# Surrogate-model predictions

ML-r2SCAN+rVV10 predicts that melt-quenched amorphous As11S66Te23 (remark: a learned potential made the glass) has a density of 3.39 g/cm³.
ML-r2SCAN+rVV10 gives amorphous Al63Si37 oxynitride with 22% N (remark: a learned potential made the glass) a density of 2.94 g/cm³.
ML-r2SCAN+rVV10 predicts that melt-quenched amorphous 93GeO2-7SiO2 (mol%) (remark: a learned potential made the glass) has a density of 3.50 g/cm³.
ML-r2SCAN+rVV10 gives amorphous As8Zn6Se86 (remark: a learned potential made the glass) a density of 4.31 g/cm³.
ML-r2SCAN+rVV10 predicts that melt-quenched amorphous Ge60Ca4Se36 (remark: a learned potential made the glass) has a density of 4.82 g/cm³.
ML-r2SCAN+rVV10 gives melt-quenched amorphous 90.1GeO2-6.6Lu2O3-3.3Bi2O3 (mol%) (remark: a learned potential made the glass) a density of 4.75 g/cm³.
ML-r2SCAN+rVV10 predicts that amorphous Sn46Bi28Nb15Mo11 oxide (remark: a learned potential made the glass) has a density of 6.65 g/cm³.
ML-r2SCAN+rVV10 gives amorphous Si67Fe23P10 oxide (remark: a learned potential made the glass) a density of 2.62 g/cm³.
ML-r2SCAN+rVV10 predicts that amorphous Sn84W9Ga7 oxide (remark: a learned potential made the glass) has a density of 6.52 g/cm³.
ML-r2SCAN+rVV10 predicts that amorphous Nb72Si21Pb7 oxide (remark: a learned potential made the glass) has a density of 4.03 g/cm³.
ML-r2SCAN+rVV10 predicts that melt-quenched amorphous Si0.79Al0.12B0.09O0.39N1.003 (remark: a learned potential made the glass) has a density of 2.87 g/cm³.
ML-r2SCAN predicts that a-Zr85Si8Nb7 (remark: a learned potential made the glass) has a density of 6.49 g/cm³.
ML-r2SCAN+rVV10 predicts that melt-quenched amorphous Zn32S56Se12 (remark: a learned potential made the glass) has a density of 3.34 g/cm³.
ML-r2SCAN+rVV10 predicts that amorphous Si13Sb22Se65 (remark: a learned potential made the glass) has a density of 4.40 g/cm³.
ML-r2SCAN+rVV10 gives amorphous B57Mg26Ti17 oxide (remark: a learned potential made the glass) a density of 2.64 g/cm³.
ML-r2SCAN+rVV10 predicts that amorphous W83Mo17 oxide (remark: a learned potential made the glass) has a density of 5.24 g/cm³.